Q: What does ML-DFT (r2SCAN) give for RbBaSiO3(OH) (P2_1, monoclinic)?
A: The incompressibility is 57 GPa.

Task: estimate the ML-DFT (r2SCAN) result for In5Sn4SbRh8 (Pnma, orthorhombic).
Answer: incompressibility 135 GPa

Q: What does ML-DFT (r2SCAN) give for Y4ScGeBTe2O15 (P2_12_12_1, orthorhombic)?
A: The incompressibility is 108 GPa.

Task: estimate the ML-r²SCAN+rVV10 result for NbV2Ni3Se6S4 (C2/m).
Answer: incompressibility 41.3 GPa

Task: estimate the ML-r²SCAN+rVV10 result for PbF2 (P3m1).
Answer: incompressibility 60 GPa

Q: What does ML-r²SCAN+rVV10 give for BaCaInSb3 (barium calcium indium antimonide) (P-1, triclinic)?
A: The incompressibility is 33.5 GPa.

Task: estimate the ML-r²SCAN+rVV10 result for RbPbAt3 (R3c).
Answer: incompressibility 14.3 GPa

Q: What does ML-r²SCAN+rVV10 give for Tl2PdSnSe4 (thallium palladium tin selenide) (I4/mcm, tetragonal)?
A: The incompressibility is 32.5 GPa.